Values estimated by a neural network (not calculations)

* Ni2AlNb4TiTa6 (space group P4mm): ML-r²SCAN interband imaginary permittivity ε″ at 5 eV 13.6
* Sc9Ge11 (space group Pmmn): ML-r²SCAN interband imaginary permittivity ε″ at 5 eV 11.0
* La2CoAs8 (space group P4/mmm): ML-r²SCAN interband imaginary permittivity ε″ at 5 eV 8.47
* ErAs (space group Cmcm): ML-r²SCAN interband imaginary permittivity ε″ at 5 eV 10.1
* GaZn2Ag4 (space group Cmmm): ML-r²SCAN interband imaginary permittivity ε″ at 5 eV 3.43
* Pt3IrGa4Sc2 (space group I4/mmm): ML-r²SCAN interband imaginary permittivity ε″ at 5 eV 8.01
* Al2TiY (space group Cmcm): ML-r²SCAN interband imaginary permittivity ε″ at 5 eV 8.37
* InIr4Sc3 (space group Pmmm): ML-r²SCAN interband imaginary permittivity ε″ at 5 eV 16.5
* Al5In7 (space group Pmm2): ML-r²SCAN interband imaginary permittivity ε″ at 5 eV 0.836
* WAg2CoAl16 (space group I4/mmm): ML-r²SCAN interband imaginary permittivity ε″ at 5 eV 5.93
* ScHf3Al4 (space group Pm): ML-r²SCAN interband imaginary permittivity ε″ at 5 eV 10.1
* SnGaInSr2Sb (space group R3): ML-r2SCAN+rVV10 interband imaginary permittivity ε″ at 5 eV 5.67